Estimates for ideal, clean interfaces

tetragonal LaOF(001) deposited on antifluorite K2Te(111) by surrogate r2SCAN+rVV10 → work of separation W_sep 0.37 J/m^2
cubic SrHg(100) deposited on α-Ti3AlC2(0001) by surrogate r2SCAN+rVV10 → work of separation W_sep 2.61 J/m^2